Surrogate-model predictions

film of rhombohedral B13C2(01-12) on hexagonal WC(11-20) / surrogate r2SCAN+rVV10 / W_sep 5.3 J m-2